tetragonal neptunium (I4/mmm) | ML-r²SCAN | plasma frequency: 5.13 eV
tetragonal HfRhPd2 (P4/mmm) | ML-r²SCAN | plasma frequency: 4.44 eV
NBiTe4 (P2/m) | ML-r2SCAN+rVV10 | plasma frequency: 3.17 eV
orthorhombic Cu6Zn5In (Cmmm) | ML-r²SCAN | plasma frequency: 8.60 eV
ScNb2Pd (Pmma) | ML-r²SCAN | plasma frequency: 4.32 eV
hexagonal Nb2CoZn3 (P6_3/mmc) | ML-r²SCAN | plasma frequency: 2.70 eV
orthorhombic BCo5Ir6 (Immm) | ML-r²SCAN | plasma frequency: 3.61 eV
orthorhombic VAu6Cr (Cmmm) | ML-r²SCAN | plasma frequency: 3.40 eV